Estimated by a model fitted to DFT

surrogate r2SCAN+rVV10 predicts that Cr (100) with a PtSi (100) overlayer has an ideal work of separation of 3.6 J/m². surrogate r2SCAN+rVV10 gives Pt (111) with a TiAl3 (001) overlayer an ideal work of separation of 5.1 J/m². surrogate r2SCAN+rVV10 gives CaGe2O5 (010) with an Y2BiO2 (001) overlayer (remark: this method failed a lab check: work of separation) an ideal work of separation of 1.3 J/m². surrogate r2SCAN+rVV10 predicts that Hf (0001) deposited on SnO2 (110) (remark: this method failed a lab check: a work of adhesion's change between two substrates) has an ideal work of separation of 4.7 J/m². surrogate r2SCAN+rVV10 gives Fm-3m Pb(111) on R32 Ni3S2(10-11) an ideal work of separation of 1.2 J/m². surrogate r2SCAN+rVV10 gives Pnma Ni2Si(101) on P63/mmc Ru(0001) an ideal work of separation of 4.6 J/m². surrogate r2SCAN+rVV10 gives HgCdTe2 (112) [zincblende (110)] with a SrTiO3 (110) overlayer an ideal work of separation of 0.3 J/m². surrogate r2SCAN+rVV10 gives I4/mmm K2MgH4(001) on R-3m RbSmS2(11-20) an ideal work of separation of 0.4 J/m².